Estimated by a model fitted to DFT

At the ML-HSE level, a defect pair of iron at an interstitial site and zirconium-site arsenic in monoclinic ZrO$_2$ (remark: shallow levels aren't counted) shows an acceptor level (-1/0) above E$_v$ of 3.89 eV. At the ML-predicted HSE level, a defect pair of manganese at an interstitial site and indium-site boron in cubic In$_2$O$_3$ shows a pair binding energy (isolated defects minus complex) for neutral defects of 1.13 eV. At the ML-r²SCAN level, indium diffusing interstitially in polar orthorhombic HfO$_2$ (q = +1) shows a migration barrier of 1.63 eV. According to surrogate HSE, a defect pair of fluorine at an interstitial site and silicon-site sodium in 3C-SiC (F$\bar{4}$3m) (remark: shallow levels aren't counted) has an acceptor level (-1/0) above E$_v$ of 1.19 eV. At the ML-predicted HSE level, iron diffusing interstitially in AlN (q = +1) shows a migration barrier of 1.25 eV. According to ML-HSE, a vacancy of Si next to interstitial Cu in diamond cubic Si (Fd-3m) has a pair binding energy (isolated defects minus complex) for neutral defects of 2.01 eV. According to surrogate HSE, a defect pair of fluorine at an interstitial site and aluminum-site zirconium in alpha-Al$_2$O$_3$ (R$\bar{3}$c) has a pair binding energy (isolated defects minus complex) for Zr$_{\mathrm{Al}}^{•}$ + F$_{\mathrm{i}}$′ ⇌ (Zr$_{\mathrm{Al}}$–F$_{\mathrm{i}}$)$^{×}$ of 1.2 eV. At the ML-HSE level, Sc on W's site next to Sn on W's site in 2H-WSe2 (P63/mmc) shows a pair binding energy (isolated defects minus complex) for Fermi energy at the valence band edge of 0.53 eV. At the ML-predicted HSE level, a defect pair of titanium-site niobium and titanium-site magnesium in anatase TiO$_2$ (remark: shallow levels aren't counted) shows a transition level (-1/+1) above E$_v$ of 1.07 eV. According to surrogate HSE, As on N's site next to Hf on Ga's site in wurtzite GaN (P63mc) (remark: shallow levels aren't counted) has a double donor level (+1/+2) above E$_v$ of 0.04 eV. At the ML-predicted HSE level, a defect pair of magnesium-site tin and oxygen-site nitrogen in MgO shows a pair binding energy (isolated defects minus complex) for N$_{\mathrm{O}}^{×}$ + Sn$_{\mathrm{Mg}}^{••}$ ⇌ (N$_{\mathrm{O}}$–Sn$_{\mathrm{Mg}}$)$^{••}$ of 0.38 eV. At the estimated HSE level, interstitial F next to interstitial O in BN (F-43m) (remark: shallow levels aren't counted) shows an acceptor level (-1/0) above E$_v$ of 1.56 eV.